A fitted model's guesses for known or invented materials (not simulated directly):

N substituting for Se (N(Se)) in monoclinic KSbP₂Se₆ (space group P2₁, no. 4) was studied in ML-DFT-HSE06 (remark: further charges may be stable), where its (-/0) CTL above the VBM equals 0.43 eV.
Within ML-DD-RSH-CAM, Au vacancy in AuAl3As2Se2 (space group P-4m2) (remark: further charges may be stable) is found to have a (-/0) CTL above the VBM of 0.13 eV.